Surrogate-model predictions

We ran surrogate HSE06 hybrid DFT on F in an interstitial position complexed with a Mn substitutional on Hf in monoclinic HfO<sub>2</sub> (P2<sub>1</sub>/c) and found that its pair binding energy for Mn<sub>Hf</sub><sup>3-</sup> + F<sub>i</sub><sup>-</sup> -> (Mn<sub>Hf</sub>–F<sub>i</sub>)<sup>4-</sup> (positive means attraction) is -0.25 eV.
We ran ML-predicted HSE06 hybrid DFT on a Nb substitutional on Zr complexed with a Nb substitutional on Zr in baddeleyite (ZrO<sub>2</sub>) and found that its pair binding energy for Nb<sub>Zr</sub><sup>+</sup> + Nb<sub>Zr</sub><sup>+</sup> -> (Nb<sub>Zr</sub>–Nb<sub>Zr</sub>)<sup>2+</sup> (positive means attraction) is -0.08 eV.
When Fe on Al's site next to Ta on Al's site in wurtzite AlN (P63mc) is calculated with ML-estimated HSE06 hybrid DFT, the pair binding energy for Fe<sub>Al</sub><sup>-</sup> + Ta<sub>Al</sub><sup>0</sup> -> (Fe<sub>Al</sub>–Ta<sub>Al</sub>)<sup>-</sup> (positive means attraction) is 0.64 eV.
We ran estimated HSE06 hybrid DFT on Cu in an interstitial position complexed with a Ca substitutional on Ga in wurtzite GaN and found that its pair binding energy for Ca<sub>Ga</sub><sup>-</sup> + Cu<sub>i</sub><sup>2+</sup> -> (Ca<sub>Ga</sub>–Cu<sub>i</sub>)<sup>+</sup> (positive means attraction) is 1.43 eV.
When a N substitutional on S complexed with an In substitutional on Zn in zinc blende ZnS (F-43m) is calculated with ML-HSE06 hybrid DFT, the pair binding energy for In<sub>Zn</sub><sup>+</sup> + N<sub>S</sub><sup>-</sup> -> (In<sub>Zn</sub>–N<sub>S</sub>)<sup>0</sup> (positive means attraction) is 0.88 eV.
When a Zr substitutional on Mg complexed with a La substitutional on Mg in periclase (MgO) is calculated with ML-estimated HSE06 hybrid DFT, the pair binding energy for neutral defects (positive means attraction) is 0.62 eV.
We ran surrogate HSE06 hybrid DFT on a substitutional Zn impurity complexed with a substitutional S impurity in C (Fd-3m) and found that its pair binding energy for Fermi level in the middle of the gap (positive means attraction) is 5.3 eV.
When an O substitutional on Te complexed with a La substitutional on Zn in sphalerite ZnTe is calculated with surrogate HSE06 hybrid DFT, the pair binding energy for neutral defects (positive means attraction) is 0.65 eV.
When Li in an interstitial position complexed with a Zr substitutional on B in hexagonal BN is calculated with ML-HSE06 hybrid DFT, the pair binding energy for Zr<sub>B</sub><sup>+</sup> + Li<sub>i</sub><sup>+</sup> -> (Zr<sub>B</sub>–Li<sub>i</sub>)<sup>2+</sup> (positive means attraction) is -0.29 eV.
When Zn on Si's site next to interstitial vanadium (V, which isn't a vacancy) in beta-Si3N4 (P63/m) is calculated with estimated HSE06 hybrid DFT, the pair binding energy for Zn<sub>Si</sub><sup>2-</sup> + vanadium<sub>i</sub><sup>0</sup> -> (Zn<sub>Si</sub>–vanadium<sub>i</sub>)<sup>2-</sup> (positive means attraction) is 0.51 eV.
We ran ML-predicted HSE06 hybrid DFT on F on O's site next to interstitial Ga in beta-Ga2O3 (C2/m) and found that its pair binding energy for F<sub>O</sub><sup>+</sup> + Ga<sub>i</sub><sup>+</sup> + 2 e⁻ -> (F<sub>O</sub>–Ga<sub>i</sub>)<sup>0</sup> (positive means attraction) is 0.32 eV.
We ran ML-HSE06 hybrid DFT on As on Zr's site next to Be on Zr's site in HfZrO4 (Pc) (an ordered alloy) and found that its pair binding energy for As<sub>Zr</sub><sup>3-</sup> + Be<sub>Zr</sub><sup>2-</sup> -> (As<sub>Zr</sub>–Be<sub>Zr</sub>)<sup>5-</sup> (positive means attraction) is -0.17 eV.